Values estimated by a neural network for materials that may not exist

| Formula | Theory | ρ [g cm⁻³] |
|---|---|---|
| amorphous As23S11Se54Te12 | an ML model of a learned potential | 4.24 |